Fe5Rh7 (space group Cmmm) | ML-DFT (r2SCAN) | Drude plasma frequency 4.16 eV
Co3Ir7 (space group C2/m) | ML-DFT (r2SCAN) | predicted VBM–CBM gap 0.00 eV
Pmmn Cu3Al(001) with a Pnnm CaCl2(010) overlayer | ML-r2SCAN+rVV10 (remark: this method failed a lab check) | work of separation 0.57 J/m2
CsDyS2 (space group I-42d) | ML-DFT (r2SCAN) | optical permittivity ε_opt 3.71